A fitted model's guesses for known or invented materials

crystal  space group  case  method  result
Cs2GaBr3  Pnma  -  ML-r2SCAN+rVV10  vibrational free energy F_vib at T = 50 K 10.3 meV/atom
Mg4SnSe6  Cc  -  ML-r2SCAN  atomic volume 27.3 Å³ per atom
hardystonite (Ca2ZnSi2O7)  -  300 K  ML-r2SCAN  median MFP of heat-carrying phonons 6.0 nm
MgCo2Rh6  Immm  -  ML-r2SCAN  ρλ 11.5 ×10⁻¹⁶ Ω m²
CuTi3O8  P-1  -  ML-r2SCAN  vibrational free energy F_vib at T = 1000 K -185 meV/atom
Y6GeZr2Te3  R3m  -  ML-r2SCAN+rVV10  optical reflectivity R at 550 nm 41.5 %
Au2TaMo  Fm-3m  -  ML-PBEsol  elastic modulus 129 GPa
CaZnSb  P21/c  -  ML-r2SCAN+rVV10 and r2SCAN  polaron mass for holes 0.295 m_e